Surrogate-model predictions

compound; space group; case; method; remark; double donor level (+/2+) above Ev [eV]
zinc-blende InP; F-43m; F on P's site next to O on P's site; ML-predicted HSE06; shallow levels aren't counted; 0.58